ML-r2SCAN+rVV10 predicts that glassy Ge–Te–Se (30 at.% Ge, 12 at.% Te and 58 at.% Se) (remark: a learned potential made the glass) has a density of 4.35 g/cm³.

ML-r2SCAN+rVV10 predicts that glassy Ag–Ge–Si–Se (10 at.% Ag, 20 at.% Ge, 29 at.% Si and 41 at.% Se) (remark: a learned potential made the glass) has a density of 4.55 g/cm³.